Neural-network predictions for possibly hypothetical materials (not calculations)

ML-DFT-r2SCAN run on amorphous Co64B26C10 (remark: a learned potential made the glass; the modulus is about 15% above a fully relaxed glass's) finished: Young's modulus = 205 GPa
ML-r²SCAN with HSE06's shift run on amorphous Al49Si43Ti8 oxide (remark: a learned potential made the glass; this method failed a lab check) finished: estimated optical band gap E_g from the Tauc plot = 4.46 eV
ML-DFT-r2SCAN run on NaCu2Sn [P-3m1], neutral Cu vacancy, Cu-rich finished: energy of formation = 0.33 eV
ML-r²SCAN+rVV10 run on Ca2RhPt [R3m] finished: estimated band gap = 0.00 eV
ML-r²SCAN+U run on CoNbO4 [C2/m], temperature: 300 K finished: lattice contribution to thermal conductivity in the isotopically pure limit = 28.3 W/mK
ML-r²SCAN+D3 run on amorphous Sb28Si10As7Se55 (remark: a learned potential made the glass) finished: formation energy = -0.20 eV/atom
ML-r²SCAN+rVV10 run on W(110) on top of CaCO3(10−14) (calcite type) (remark: this method failed a lab check) finished: interfacial cleavage energy = 0.85 J/m²
ML-DFT-r2SCAN run on molybdenum (Mo), dilute Sr solute finished: enthalpy of solution from the pure element = 4.84 eV
ML-DFT-HSE06 run on lanthanum orthoantimonate (LaSbO4) [Pnna], (100) surface plane, from the bulk band edges finished: IP = 7.15 eV
ML-DFT-HSE06 run on C8H5F6NO4Te2 [Fdd2] finished: estimated band gap = 4.03 eV
ML-DD-RSH-CAM with spin-orbit coupling run on ZrSn2S6 [P-31m] finished: estimated band gap = 1.97 eV
ML-r²SCAN with hybrid band edges run on a-Hf2Dy2O7/GaN gate stack (remark: a learned potential made the glass; this method failed a lab check; 4f levels left out) finished: electron tunneling barrier = 1.68 eV
ML-r²SCAN with HSE06's shift run on amorphous In29Ga23Se48 (remark: a learned potential made the glass; this method failed a lab check) finished: estimated optical band gap E_g from the Tauc plot = 0.96 eV
ML-DFT-r2SCAN run on K4TiO4 [P-1], (01-1) surface plane finished: surface energy per unit area = 0.36 J/m²
ML-r²SCAN+rVV10 with HSE06 band edges run on film of cubic YPd3(111) on 6H SiC(10-10) (remark: this method failed a lab check) finished: barrier height Φ_Bn = 1.69 eV
ML-r²SCAN+rVV10 run on cubic TiC(100) on an orthorhombic AlInN2(100) [wurtzite (11-20)] substrate (remark: this method failed a lab check) finished: work of separation (WoS) = 1.92 J/m²
ML-r²SCAN+rVV10 run on GaTe monolayer contacted by Zn(10-10) finished: unrelaxed separation energy per unit area = 0.32 J/m²
ML-DFT-HSE06 run on amorphous As85Mg15 oxynitride with 29% N (remark: a learned potential made the glass) finished: estimated band gap including tail states = 3.37 eV
ML-r²SCAN+rVV10 run on orthorhombic SiSe2(100) on a tetragonal Mo3B2(100) substrate (remark: this method failed a lab check) finished: work of separation (WoS) = 1.94 J/m²
ML-r²SCAN+rVV10 run on Pd(OH)2 in bilayer form (remark: this method failed a lab check) finished: reversible work of separation per unit interface area = 0.729 J/m²
ML-DFT-r2SCAN run on interface between Os3Lu and a-Al2O3 (remark: a learned potential made the glass; this method failed a lab check) finished: EWF = 3.74 eV
ML-DFT-r2SCAN run on interface between crystalline IrTa and a-Al2O3 (remark: a learned potential made the glass) finished: unrelaxed interfacial separation energy per unit area = 3.35 J/m²
ML-DFT-r2SCAN run on Bi7Au2S2 [Imm2] finished: estimated band gap = 0.00 eV
ML-DFT-r2SCAN run on Ba20Ga5Sb7S44 [Pm], Ga and Sb on each other's sites, charge: 0 finished: formation energy of a pair of neighbouring anti-site defects = 0.75 eV
ML-DFT-HSE06 run on Ba2SbBr [Fd-3m] finished: estimated band gap = 1.46 eV
ML-r²SCAN+rVV10 on a learned potential's paths run on Y15NbAg4P2Se30 [P-4m2], Ag hopping between interstitial positions, ion charge: 1, path: the easiest finished: migration energy ΔE_m = 0.28 eV
ML-r²SCAN with HSE06 band edges run on film of Ni2Ga3 on GaP(001) (remark: this method failed a lab check) finished: barrier height Φ_Bn = 1.25 eV
ML-HSE06 + SOC run on GaAs1−xSbx (x = 0.25)–InxGa1−xP (x = 0.375) heterointerface, strained to Ge (110) (remark: this method failed a lab check) finished: conduction band offset (In0.375Ga0.625P relative to GaAs0.75Sb0.25) = 0.14 eV
ML-r²SCAN+rVV10 with HSE06 band edges run on cubic SrZrO3(100)/cubic Ge(111) finished: valence band offset (SrZrO3 relative to Ge) = -3.23 eV
ML-r²SCAN+rVV10 run on amorphous H0.38Al0.33C0.29 (1.384 g/cm3) (remark: a learned potential made the glass) finished: formation energy = -0.09 eV/atom
ML-HSE06 + SOC run on In0.5Ga0.5As0.0625Sb0.9375–AlAs1−xSbx (x = 0.875) heterointerface, strained to In0.3125Ga0.6875Sb (001) (remark: this method failed a lab check) finished: valence band offset (In0.5Ga0.5As0.0625Sb0.9375 relative to AlAs0.125Sb0.875) = 0.43 eV
ML-r²SCAN+rVV10 run on Sb2PtSe7 in bilayer form (remark: this method failed a lab check) finished: reversible work of separation per unit interface area = 0.316 J/m²